Read every value below as a machine-learned estimate of what the stated method would give, not as a calculation or measurement. Some random noise has been added.

Based on ML-r²SCAN, the best-site segregation energy (interface minus semiconductor interior) for As on the Ge sublattice at an interface site in the Mo8P5/Ge (001) stack (remark: an idealized interface) is estimated at -0.9 eV.
For the S interstitial bound to a single Bi3V defect in α-Ge, ML-HSE06 gives the interstitial trapping energy (energy before capture minus energy after, neutral charge states throughout) as 1.3 eV.
We report the ML-r²SCAN+rVV10 relaxed work of separation for the In (101)/C-ended ζ-Fe2N-type W2C (110) interface after the addition of 5.0e14 atoms/cm² of B (remark: this method has passed no lab check, and failed one on pairs that react) as 1.43 J/m2.
With exchange and correlation described by ML-HSE06, the pair binding energy for neutral defects (energy cost of separating the pair) for the Mo–S complex (Mo_Ga–S_i) in beta-Ga2O3 is about 1.4 eV.
Entry for the Ga2O3/Si3Ge (001) heterointerface hosting N on a host lattice site (remark: an idealized interface; a learned potential made the glass): ML-r²SCAN best-site segregation energy (interface minus semiconductor interior) = about -1.1 eV.
Note on a vacancy decorated with four Mg on adjacent substitutional sites in diamond-cubic Ge after capturing a single Nb interstitial (remark: all defects neutral): interstitial-to-cluster binding energy with ML-HSE06 is about 2.2 eV.
Method: ML-r²SCAN; property: best-site segregation energy; structure: interstitial F at the interface between Nb3Rh and Si (001) (remark: an idealized interface); value: -1.2 eV.
For the segregation energy (best interface site versus semiconductor bulk, negative values favour pile-up) for a single Ti interstitial at the Cr/Si (001) interface (remark: an idealized interface), the ML-r²SCAN value is -2.61 eV.
Turning to an interface between VNi2Ga and SiGe (110) containing Bi on a host lattice site (remark: an idealized interface), the ML-r²SCAN interfacial segregation energy (energy at the preferred interface site, taking the semiconductor interior as zero) amounts to -0.7 eV.
Going by ML-r²SCAN+rVV10, the relaxed separation energy per unit area for the In (101)/rock salt-type VC (001) junction incorporating H at an areal density of 7.0 nm^-2 (remark: this method has passed no lab check, and failed one on pairs that react) should be about 0.6 J/m2.
[ML-r²SCAN] The relaxed separation work for the Al (111)/antifluorite-type Li2O (111) interface with 4.8e14 atoms/cm² of H (remark: not checked against measurements) is 0.7 J/m2.
The ML-HSE06 data give the association energy (neutral pair from neutral constituents, positive = bound) for Ta_{Zn}–Al_{In} in IGZO (InGaZnO4) (P2/m, long-range-ordered alloy) as 0.7 eV.
System: baryte-type BaSO4 (100) coated with Ru (0001), with 7.1 atoms/nm² of H at the boundary (remark: not checked against measurements); functional: ML-r²SCAN; work of separation (relaxed separated slabs minus the joined interface, per unit area, with the impurity on its preferred side): 0.23 J/m2.
In the ML-r²SCAN description of ScNi5 on SiGe (110) with interstitial Al at the interface (remark: an idealized interface), the segregation energy (energy change on moving the dopant from inside the semiconductor to its most stable interface site) is about -3.2 eV.
The total neutral-cluster binding energy that ML-HSE06 assigns to a vacancy with one Zn and two P on neighbouring lattice sites in Si is 4.78 eV.
Here the relaxed film-substrate work of separation for Fe2P-type Pd2Si (11-21) coated with Pt (001), with 1 ML of Cl at the boundary (remark: this method has passed no lab check, and failed one on pairs that react) is given by ML-r²SCAN+rVV10 as 2.6 J/m2.
In the case of an extra O atom between lattice sites located at the SiGe (001)/Mo (bcc) boundary (remark: an idealized interface), the interface segregation energy from ML-r²SCAN is -1.97 eV.
The ML-HSE06 number for the binding energy (positive if they attract) (between neutral defects) of Ga on W's site next to vanadium on W's site in 2H-WS2 (P63/mmc) is 0.2 eV.
